Machine-learning estimates, not calculations

monoclinic HfO$_{2}$ [P2$_{1}$/c, #14], copper at an interstitial site complexed with copper at an interstitial site by ML-estimated HSE06 hybrid DFT → pair binding energy (energy released on pairing) for E$_{F}$ at the CBM 0.46 eV
4H-SiC [P6$_{3}$mc, #186], tin on the silicon site complexed with boron on the silicon site by ML-predicted HSE06 hybrid DFT → pair binding energy (energy released on pairing) for B$_{\mathrm{Si}}^{0}$ + Sn$_{\mathrm{Si}}^{0}$ → (B$_{\mathrm{Si}}$-Sn$_{\mathrm{Si}}$)$^{0}$ 0.24 eV